Ca0.5Pb0.5HfO3–LaAl0.25Sc0.75O3 heterointerface, coherently strained to (001)-oriented NdScO3 | an ML model of a dielectric-dependent hybrid with spin–orbit coupling (remark: this method failed a lab check) | band offset CBM(LaAl0.25Sc0.75O3) − CBM(Ca0.5Pb0.5HfO3) 0.83 eV
Sr0.5Pb0.5Zr0.5Sn0.5O3–PbZrO3 heterointerface, coherently strained to (001)-oriented KTa0.5Nb0.5O3 | an ML model of a dielectric-dependent hybrid with spin–orbit coupling (remark: this method failed a lab check) | band offset CBM(PbZrO3) − CBM(Sr0.5Pb0.5Zr0.5Sn0.5O3) -0.80 eV
La0.5Y0.5ScO3–BiAl0.75Y0.25O3 heterointerface, coherently strained to (001)-oriented KTaO3 | an ML model of a dielectric-dependent hybrid with spin–orbit coupling (remark: this method failed a lab check) | band offset CBM(BiAl0.75Y0.25O3) − CBM(La0.5Y0.5ScO3) -2.47 eV
La0.5Y0.5Al0.75In0.25O3–SrHfO3 heterointerface, coherently strained to (001)-oriented KTa0.5Nb0.5O3 | an ML model of a dielectric-dependent hybrid with spin–orbit coupling (remark: this method failed a lab check) | band offset CBM(SrHfO3) − CBM(La0.5Y0.5Al0.75In0.25O3) -0.58 eV
β-Al0.75In0.5Ga0.75O3/β-In0.25Ga1.75O3 on β-Al0.25Ga1.75O3(−201) | an ML model of a dielectric-dependent hybrid with spin–orbit coupling (remark: this method failed a lab check) | band offset CBM(β-In0.25Ga1.75O3) − CBM(β-Al0.75In0.5Ga0.75O3) -0.22 eV
β-Ga2O3/β-Al1.25In0.5Ga0.25O3 on β-AlIn0.25Ga0.75O3(010) | an ML model of a dielectric-dependent hybrid with spin–orbit coupling (remark: this method failed a lab check) | band offset CBM(β-Al1.25In0.5Ga0.25O3) − CBM(β-Ga2O3) 0.39 eV
SrHfO3–LaLuO3 heterointerface, coherently strained to (001)-oriented NaNbO3 | an ML model of a dielectric-dependent hybrid with spin–orbit coupling (remark: this method failed a lab check) | band offset CBM(LaLuO3) − CBM(SrHfO3) 1.14 eV
NaTaO3/KSbO3 on Sr0.5Pb0.5HfO3(001) | an ML model of a dielectric-dependent hybrid with spin–orbit coupling (remark: this method failed a lab check) | band offset CBM(KSbO3) − CBM(NaTaO3) -2.72 eV
β-Al1.25In0.25Ga0.5O3/β-Al0.75Ga1.25O3 on β-Al0.5In0.5GaO3(−201) | an ML model of a dielectric-dependent hybrid with spin–orbit coupling (remark: this method failed a lab check) | band offset CBM(β-Al0.75Ga1.25O3) − CBM(β-Al1.25In0.25Ga0.5O3) -0.24 eV
β-Al0.75Ga1.25O3–β-Al0.75In0.25GaO3 heterointerface, coherently strained to (001)-oriented β-Al0.5In0.25Ga1.25O3 | an ML model of a dielectric-dependent hybrid with spin–orbit coupling (remark: this method failed a lab check) | band offset CBM(β-Al0.75In0.25GaO3) − CBM(β-Al0.75Ga1.25O3) -0.18 eV
β-Ga2O3/β-Al1.5Ga0.5O3 on β-Ga2O3(−201) | an ML model of a dielectric-dependent hybrid with spin–orbit coupling (remark: this method failed a lab check) | band offset CBM(β-Al1.5Ga0.5O3) − CBM(β-Ga2O3) 1.21 eV
AgNbO3/KTaO3 on LaGa0.75Sc0.25O3(001) | an ML model of a dielectric-dependent hybrid with spin–orbit coupling (remark: this method failed a lab check) | band offset CBM(KTaO3) − CBM(AgNbO3) 0.67 eV
SrHfO3/PbZr0.25Ti0.75O3 on KNbO3(001) | an ML model of a dielectric-dependent hybrid with spin–orbit coupling (remark: this method failed a lab check) | band offset CBM(PbZr0.25Ti0.75O3) − CBM(SrHfO3) -2.45 eV
β-Al0.5In0.5GaO3–β-Al0.75In0.25GaO3 heterointerface, coherently strained to (010)-oriented β-Al1.25Ga0.75O3 | an ML model of a dielectric-dependent hybrid with spin–orbit coupling (remark: this method failed a lab check) | band offset CBM(β-Al0.75In0.25GaO3) − CBM(β-Al0.5In0.5GaO3) 0.73 eV
β-In0.25Ga1.75O3–β-Al0.25In0.25Ga1.5O3 heterointerface, coherently strained to (−201)-oriented β-Al0.25In0.25Ga1.5O3 | an ML model of a dielectric-dependent hybrid with spin–orbit coupling (remark: this method failed a lab check) | band offset CBM(β-Al0.25In0.25Ga1.5O3) − CBM(β-In0.25Ga1.75O3) 0.14 eV
KTa0.25Nb0.75O3–KTaO3 heterointerface, coherently strained to (001)-oriented AgNbO3 | an ML model of a dielectric-dependent hybrid with spin–orbit coupling (remark: this method failed a lab check) | band offset CBM(KTaO3) − CBM(KTa0.25Nb0.75O3) 0.60 eV